Learned estimates of DFT results (not first-principles results):

We ran ML-DFT (r2SCAN) on intermetallic YAgPb2(1 1 1) surface [P4/mmm] and found that its work function Φ is 3.85 eV.
We ran ML-HSE06 on a learned potential's paths on Pa vacancy diffusion in Ba2Pa2O7 (barium protactinium oxide) [Fd-3m] (ion charge: 2, path: the easiest) and found that its diffusion barrier is 2.96 eV.
We ran ML-DFT (PBEsol) on intermetallic Zr2MoIn [P4/mmm] and found that its resistivity ρ at 300 K is 28.9 μΩ cm.
We ran ML-r²SCAN with HSE06's shift on amorphous Si40Ge33S27 (remark: a learned potential made the glass; this method failed a lab check) and found that its estimated Tauc gap is 1.07 eV.
When Sc2Mo4O15 (scandium molybdenum oxide) [P2_1/c] is calculated with ML-DFT (r2SCAN), the formation energy per atom is -2.53 eV/atom.
When C17H11CoN3O4(1 1 1) surface [Pc] is calculated with ML-r²SCAN+rVV10, the E_surf is 0.26 J m-2.
When Mn6Ba3As2O20 [Cm] is calculated with ML-r²SCAN+U+rVV10 (remark: without LO-TO splitting), the highest-frequency Γ mode without LO–TO splitting is 848 1/cm.
When B replacing Si in tribarium silicate (Ba3SiO5) [I4/mcm] is calculated with ML-r²SCAN with HSE06 band edges (remark: further charges may be stable), the E(0/-) - E_VBM is 0.88 eV.